Surrogate-model predictions

monoclinic HfO2, first-neighbour pair formed by a single K interstitial and a single O vacancy by surrogate HSE06 (remark: shallow levels aren't counted) -> thermodynamic +2/+1 level above the valence band 3.51 eV